* BaNiGe (Pnma): ML-PBEsol resistivity at 300 K 129 μΩ cm
* amorphous Ge24Si76: ML-r²SCAN+rVV10 (remark: a learned potential made the glass) density 4.02 g/cm³
* crystalline W3Zr/a-ZrO2 gate stack: ML-r2SCAN (remark: a learned potential made the glass) unrelaxed work of separation 3.83 J/m²
* U3Cu3Sn4 (I-43d), (211) surface: ML-RPBE adsorption energy of N by RPBE -1.55 eV
* diamond(110) covered by ScNi2: ML-r²SCAN with HSE06 band edges (remark: this method failed a lab check) electron barrier 4.17 eV
* MgBe2Te3 (Cc, No. 9): ML-r²SCAN and r²SCAN+rVV10 electronic permittivity 6.33
* Ir on 6H-SiC(0001): ML-r²SCAN with HSE06 band edges (remark: this method failed a lab check) electron barrier 1.98 eV
* Ta3B4 on ZnS(001): ML-r²SCAN with HSE06 band edges (remark: this method failed a lab check) electron barrier 1.12 eV